These calculated values have been blurred a little, so none is exact.

The approximate r²SCAN number for the association energy for Zr(Y)⁻¹ + Hᵢ⁻¹ -> (Zr(Y)–Hᵢ)⁻² (positive = bound) of the Zr(Y)–Hᵢ pair in C-type yttria is about -0.50 eV.
Entry for a film of CuBSe₂(103) on RuAs₂(001): approximate r2SCAN+rVV10 with HSE06 band edges electron barrier from RuAs₂ into CuBSe₂ = about 0.8 eV.
For reference, the approximate r²SCAN upper bound for the barrier height of long-range 3-D migration for Al migration by the interstitial mechanism in LiTaO3 (R3c, rhombohedral, charge +3) is about 3.16 eV.
If approximate r2SCAN+rVV10 with HSE06 band edges is used for the HfSSe/WSTe vdW heterojunction (remark: unreliable, as it has next to no gap), the resulting electron barrier from WSTe into HfSSe is -1.6 eV.
Approximate r²SCAN puts the upper bound for the barrier height of long-range 3-D migration for vacancy-mediated tellurium diffusion on the arsenic sublattice in ordered zinc blende In₀.₅Ga₀.₅As (q = +2) (remark: The guest and the vacancy have formal charges of one sign, so they may repel, and be kept together only by the definition; In r2SCAN, at the highest saddle, a mostly filled level lies 0.22 eV above the host's conduction edge, so with that method's gap the defect may not hold this charge there) at 2.86 eV.
The association energy for neutral pair from neutral constituents (positive = bound) for F on O's site next to La on Zr's site in monoclinic ZrO2 (P21/c), according to approximate HSE06, is about 4.52 eV.
The approximate r²SCAN result for the impurity energy at the interface relative to the Ge interior of C substituting for Ge or Si at the Ge/Si(110) heterointerface (impurity sheet density 1.59×10¹⁴ cm⁻²) is about -0.4 eV.
We report the approximate r2SCAN+rVV10 work per unit area to separate the interface into two free surfaces for Fm-3m Rh(100) on I4mm BaSrTi2O6(110) [perovskite (100)] (remark: this method failed a lab check: work of separation) as 2.00 J/m2.
The approximate HSE06 functional places the association energy for neutral pair from neutral constituents (positive = bound) for the Cd(Ga)–Zn(Ga) pair in zinc blende gallium phosphide at 0.1 eV.
The approximate r2SCAN with HSE06 band edges number for the electron injection barrier of a Zr₂Ga/4H-SiC(0001) stack (remark: this method failed its lab check) is 0.84 eV.
